Rough figures, taken from calculations and perturbed at random.

As for a complex of a substitutional C impurity at the O site and F at an interstitial site (C_O–F_i) in low quartz (SiO2) (remark: C_O–F_i can rearrange into a lower defect; F_i can rearrange into a lower defect), the pair binding energy (C_O^+2 + F_i^-1 ⇌ (C_O–F_i)^+1, positive = bound) with approximate PBE0 comes out at about 4.63 eV.
[approximate r2SCAN+rVV10 with HSE06 band edges] The Schottky barrier height for holes for ZrRu (100) on top of LiCoO2 (10-14) (remark: this method failed a lab check: a barrier's change between two metals on one substrate) is about 3.1 eV.
The table lists the approximate PBE0 pair binding energy (P_Si^+1 + Ti_Hf^-2 ⇌ (P_Si–Ti_Hf)^-1, positive = bound) for a complex of a substitutional P impurity at the Si site and a substitutional Ti impurity at the Hf site (PSi–TiHf) in hafnon (HfSiO4) as about 1.46 eV.
Checked the approximate DFT-HSE06 pair binding energy (neutral defects, positive = bound) for Ge on Si's site next to interstitial Cu in diamond cubic Si (Fd-3m) and got 0.08 eV.
Within approximate DFT-r2SCAN, the W_sep (unrelaxed) for the crystalline MoNb/a-Al2O3 interface, interfacial oxygen 7 nm⁻² (remark: a learned potential made the glass) comes to about 1.84 J/m2.
Based on approximate DFT-r2SCAN, the (+3/+2) triple donor level above the valence band for a complex of a substitutional N impurity at the O site and a substitutional N impurity at the O site (NO–NO) in o-HfO2 (Pca21, orthorhombic) is estimated at 1.02 eV.
Checked the approximate PBE0 pair binding energy (F_O^+1 + W_In^+3 ⇌ (F_O–W_In)^+4, positive = bound) for F on O's site next to W on In's site in InGaZnO4 (P2/m, an ordered alloy) (remark: F_O–W_In(+4) may not be converged; W_In(+3) may not be converged) and got -0.9 eV.
In the case of Ga in place of Ge or Si at the interface of Ge on Si(111) (1.95×10¹⁴ per cm²), the impurity energy in bulk germanium relative to bulk silicon from approximate DFT-r2SCAN is -0.6 eV.
The approximate DFT-HSE06 functional places the metastable (+4/+3) transition level below the conduction band for C on O's site next to Mg on Al's site in alpha-Al2O3 (R-3c) (remark: the host may rearrange around C_O–Mg_Al(+3)) at 7.32 eV.
The Gibbs free energy of grain boundary segregation obtained with approximate DFT-r2SCAN for Ir-doped hcp-Co at 750 K is -0.42 eV.
For the valence band offset ΔEv (positive if lower in the top layer) of GeBi2Te4 on MoSeTe (remark: this method failed a lab check: barrier for holes), approximate r2SCAN+rVV10 with HSE06 band edges yields about 0.1 eV.
